Estimated by a model fitted to DFT

{"compound": "Ga2O3", "space_group": "C2/m", "system": "vanadium migration by the interstitial mechanism, β-phase, charge +4", "method": "ML-predicted hybrid DFT (HSE06)", "migration barrier [eV]": 0.98}
{"compound": "tetragonal ZrO2", "system": "S interstitial in charge state -2", "method": "surrogate r2SCAN", "migration barrier [eV]": 1.26}